Estimated by a model fitted to DFT

Within estimated DFT-HSE06, As on Al's site next to a vacancy of O in θ-Al2O3 in C2/m is found to have an E_bind (positive = bound) for As_Al (q = -2) + V_O (q = 0) -> (As_Al-V_O) (q = -2) of 2.23 eV. Within estimated DFT-HSE06, the Zr–F complex (Zr_O–F_i) in monoclinic ZrO2 is found to have an E_bind (positive = bound) for Zr_O (q = -2) + F_i (q = -1) -> (Zr_O-F_i) (q = -3) of 0.56 eV. The Lu–Na complex (Lu_Si–Na_i) in α-quartz SiO2 was studied in ML-estimated DFT-HSE06, where its E_bind (positive = bound) for Lu_Si (q = -1) + Na_i (q = +1) -> (Lu_Si-Na_i) (q = 0) equals 1.37 eV. The As–Mn complex (As_Al–Mn_Al) in w-AlN was studied in ML-DFT-HSE06, where its E_bind (positive = bound) for neutral pair from neutral constituents equals 1.72 eV. The Sn–Be complex (Sn_Ga–Be_i) in ZnGaInO4 in P2/m (chemically ordered alloy) was studied in ML-estimated DFT-HSE06, where its E_bind (positive = bound) for neutral pair from neutral constituents equals -0.47 eV. B on Ga's site next to Mn on Ga's site in CuAu-I ordered InGaAs2 in P-4m2 (an ordered alloy) was studied in estimated DFT-HSE06, where its E_bind (positive = bound) for neutral pair from neutral constituents equals 0.01 eV. The As–F complex (As_In–F_i) in zinc-blende InP in F-43m was studied in ML-DFT-HSE06, where its E_bind (positive = bound) for As_In (q = 0) + F_i (q = -1) -> (As_In-F_i) (q = -1) equals 0.34 eV. Within estimated DFT-HSE06, the Sb–Fe complex (Sb_Si–Fe_i) in diamond cubic Si in Fd-3m is found to have an E_bind (positive = bound) for EF = Ev + Eg/2 of -0.17 eV. Within ML-estimated DFT-HSE06, interstitial Fe next to interstitial O in monoclinic HfO2 in P21/c is found to have an E_bind (positive = bound) for Fe_i (q = 0) + O_i (q = -2) -> (Fe_i-O_i) (q = -2) of 0.36 eV. Within surrogate DFT-HSE06, the Ge–La complex (Ge_Ga–La_Ga) in monoclinic Ga2O3 is found to have an E_bind (positive = bound) for neutral pair from neutral constituents of 0.09 eV. Within estimated DFT-HSE06, the Cu–Lu complex (Cu_Sn–Lu_Sn) in tetragonal rutile SnO2 is found to have an E_bind (positive = bound) for p-type limit, EF = Ev of 0.85 eV. B on Ti's site next to Mg on Ti's site in rutile TiO2 in P42/mnm was studied in ML-DFT-HSE06, where its E_bind (positive = bound) for neutral pair from neutral constituents equals 0.9 eV. Within ML-DFT-HSE06, the Sn–F complex (Sn_Ga–F_i) in wurtzite GaN is found to have an E_bind (positive = bound) for n-type limit, EF = Ec of 0.62 eV. The Al–C complex (Al_Si–C_Hf) in HfSiO4 in I41/amd was studied in estimated DFT-HSE06, where its E_bind (positive = bound) for Al_Si (q = -1) + C_Hf (q = -3) -> (Al_Si-C_Hf) (q = -4) equals -0.38 eV. The Re–Fe complex (Re_W–Fe_i) in 2H-WS2 was studied in ML-estimated DFT-HSE06, where its E_bind (positive = bound) for n-type limit, EF = Ec equals 0.4 eV. Within estimated DFT-HSE06, the Hf–Fe complex (Hf_Ga–Fe_i) in zinc-blende GaAs is found to have an E_bind (positive = bound) for p-type limit, EF = Ev of -0.2 eV. The F–vacancy complex (F_Te–V_Te) in zinc-blende CdTe was studied in estimated DFT-HSE06, where its E_bind (positive = bound) for F_Te (q = +1) + V_Te (q = 0) -> (F_Te-V_Te) (q = +1) equals 0.51 eV. The F–Zn complex (F_O–Zn_i) in wurtzite ZnO in P63mc was studied in ML-DFT-HSE06, where its E_bind (positive = bound) for p-type limit, EF = Ev equals -1.17 eV. Within ML-predicted DFT-HSE06, the As–F complex (As_O–F_O) in A-type La2O3 is found to have an E_bind (positive = bound) for As_O (q = -1) + F_O (q = -1) -> (As_O-F_O) (q = -2) of 0.59 eV. The Al–Se complex (Al_B–Se_N) in c-BN was studied in ML-estimated DFT-HSE06, where its E_bind (positive = bound) for Al_B (q = 0) + Se_N (q = +1) -> (Al_B-Se_N) (q = +1) equals -0.52 eV. The Cl–Se complex (Cl_C–Se_C) in cubic diamond (C) was studied in ML-estimated DFT-HSE06, where its E_bind (positive = bound) for Cl_C (q = -1) + Se_C (q = 0) -> (Cl_C-Se_C) (q = -1) equals 4.79 eV. Ga on Si's site next to interstitial Fe in 4H-SiC in P63mc was studied in ML-predicted DFT-HSE06, where its E_bind (positive = bound) for neutral pair from neutral constituents equals 2.63 eV. As on Se's site next to Te on Se's site in zinc-blende ZnSe in F-43m was studied in ML-DFT-HSE06, where its E_bind (positive = bound) for As_Se (q = -1) + Te_Se (q = 0) -> (As_Se-Te_Se) (q = -1) equals 0.12 eV. W on Mo's site next to interstitial Li in 2H-MoS2 in P63/mmc was studied in ML-predicted DFT-HSE06, where its E_bind (positive = bound) for neutral pair from neutral constituents equals -0.13 eV. Within ML-DFT-HSE06, the Si–H complex (Si_W–H_i) in 2H-WSe2 is found to have an E_bind (positive = bound) for Si_W (q = -1) + H_i (q = +1) -> (Si_W-H_i) (q = 0) of 0.81 eV. The Na–Ti complex (Na_Hf–Ti_Zr) in ZrHfO4 in Pc (chemically ordered alloy) was studied in ML-predicted DFT-HSE06, where its E_bind (positive = bound) for Na_Hf (q = -3) + Ti_Zr (q = -1) -> (Na_Hf-Ti_Zr) (q = -4) equals -0.32 eV. Ga on Si's site next to Sc on Si's site in zinc-blende SiGe in F-43m (an ordered alloy) was studied in estimated DFT-HSE06, where its E_bind (positive = bound) for Ga_Si (q = -1) + Sc_Si (q = -1) -> (Ga_Si-Sc_Si) (q = -2) equals -0.31 eV. The Ti–Zn complex (Ti_Ge–Zn_Ge) in rutile GeO2 was studied in surrogate DFT-HSE06, where its E_bind (positive = bound) for neutral pair from neutral constituents equals 0.26 eV.